Machine-learning estimates, not calculations

formula; functional; remark; result
cubic GaN(111)A covered by cubic YH2(111); ML-r2SCAN+rVV10; this method failed a lab check: work of separation; work of interfacial separation 2.81 J m⁻²
Rh(111) on Ti-ended Ti5Si3(10−11) (Mn5Si3 structure); ML-r2SCAN+rVV10; this method has passed no lab check, and failed one on pairs that react; work of separation (WoS) 5.24 J m⁻²
full-Heusler Co2MnGe(111) covered by hexagonal TaSi2(0001); ML-r2SCAN+rVV10; -; work of interfacial separation 4.73 J m⁻²
P63/mmc Tc(0001) on P63/mmc AuSn(10-11); ML-r2SCAN+rVV10; -; work of interfacial separation 2.84 J m⁻²
rhombohedral Ga2O3(0001) covered by stannite-type Cu2CdGeTe4(001); ML-r2SCAN+rVV10; -; work of interfacial separation 0.57 J m⁻²
orthorhombic ZrGe2(010) covered by hexagonal Zr(10-10); ML-r2SCAN+rVV10; -; work of interfacial separation 3.96 J m⁻²
tetragonal NbAs(001) covered by CrB-type NiB(110); ML-r2SCAN+rVV10; -; work of interfacial separation 4.58 J m⁻²
cubic BaS(100) covered by body-centered cubic V(100); ML-r2SCAN+rVV10; this method failed a lab check: work of separation; work of interfacial separation 1.08 J m⁻²
interface between Na(110) and Si-ended RuSi(111) (caesium chloride type); ML-r2SCAN+rVV10; this method has passed no lab check, and failed one on pairs that react; work of separation (WoS) 1.64 J m⁻²
orthorhombic FeAl6(111) covered by body-centered cubic W(110); ML-r2SCAN+rVV10; -; work of interfacial separation 4.16 J m⁻²
orthorhombic SrZrO3(001) covered by orthorhombic ScGe2(021); ML-r2SCAN+rVV10; this method failed a lab check: work of separation; work of interfacial separation 1.13 J m⁻²
MgCu2-type HfMo2(111) covered by orthorhombic Pd3B(010); ML-r2SCAN+rVV10; -; work of interfacial separation 5.08 J m⁻²
MgCu2-type HfMo2(110) covered by orthorhombic Ni3B(011); ML-r2SCAN+rVV10; -; work of interfacial separation 5.44 J m⁻²
Pm-3m Cu3Au(111) on Fm-3m SnF3(100); ML-r2SCAN+rVV10; this method failed a lab check: work of separation; work of interfacial separation 0.5 J m⁻²
interface between TiAl(101) and WSi2(110) (molybdenum disilicide type); ML-r2SCAN+rVV10; this method has passed no lab check, and failed one on pairs that react; work of separation (WoS) 3.71 J m⁻²
tetragonal KrF2(112) covered by tetragonal Ta3B2(111); ML-r2SCAN+rVV10; this method failed a lab check: work of separation; work of interfacial separation 6.61 J m⁻²
interface between Y(0001) and LiCl(110) (rock salt type); ML-r2SCAN+rVV10; this method failed a lab check: a work of adhesion's change between two substrates; work of separation (WoS) 0.73 J m⁻²
interface between Ga(010) and MoC(10−11) (tungsten carbide type); ML-r2SCAN+rVV10; this method has passed no lab check, and failed one on pairs that react; work of separation (WoS) 2.85 J m⁻²
hexagonal NiSb(10-10) covered by 3C-Ag(111); ML-r2SCAN+rVV10; -; work of interfacial separation 1.42 J m⁻²
Pm-3m TmAu(111) on P41212 SiO2(101); ML-r2SCAN+rVV10; this method failed a lab check: work of separation; work of interfacial separation 3.08 J m⁻²
hexagonal Mg(10-10) covered by cubic LaRh2(110); ML-r2SCAN+rVV10; -; work of interfacial separation 2.49 J m⁻²
tetragonal La2O2Te(103) covered by inverse perovskite Ti3AlN(110); ML-r2SCAN+rVV10; this method failed a lab check: work of separation; work of interfacial separation 1.88 J m⁻²
Pmmn TaNi3(010) on P63/mmc Zn(0001); ML-r2SCAN+rVV10; -; work of interfacial separation 3.45 J m⁻²
Pm-3m FeNi3(100) on P-4m2 Si3Ge(110) [diamond structure (100)]; ML-r2SCAN+rVV10; this method failed a lab check: work of separation; work of interfacial separation 4 J m⁻²